All values below are estimates from a machine-learned model of what the named method would give, not calculations or measurements. Some random noise has been added.

The entry for substitutional Zn where Ni3Ge meets Ge(111) (remark: an idealized interface) records the ML-r2SCAN meta-GGA best-site segregation energy (interface minus semiconductor interior) as about -0.8 eV.
Evaluating the segregation energy for interstitial Fe at the interface of Ge(100) with an overlayer of ZrGe (remark: an idealized interface) with ML-r2SCAN meta-GGA gives -3.0 eV.
Q: What is the ML-r2SCAN meta-GGA interfacial dopant segregation energy for B occupying one Si site at the TaAl3/Si(100) interface (remark: an idealized interface)? A: -0.7 eV.
In the case of an interface between a-Ca0.8Ge0.2O1.2 and SiGe(100) containing the Ni_i defect (remark: an idealized interface; a learned potential made the glass), the minimum segregation energy (interface minus semiconductor interior, at the most favourable site) from ML-r2SCAN meta-GGA is -0.25 eV.
Within the ML-r2SCAN meta-GGA approximation, the segregation energy per atom (most stable interface position minus a position inside the semiconductor) for a single F interstitial at the plane of contact between TaNi2 (relaxed from COD 1522278) and Si(111) (remark: an idealized interface) takes the value -0.9 eV.
